Estimated by a model fitted to DFT

Q: What does ML-estimated r2SCAN+rVV10 give for hexagonal YB2(10-11) deposited on L12 Ni3Si(100)?
A: The work of separation is 4.15 J/m2.

Q: What does ML-estimated r2SCAN+rVV10 give for rhombohedral PdCoO2(0001) deposited on tetragonal Ba4As2O(001) (remark: this method failed a lab check: work of separation)?
A: The work of separation is 2.26 J/m2.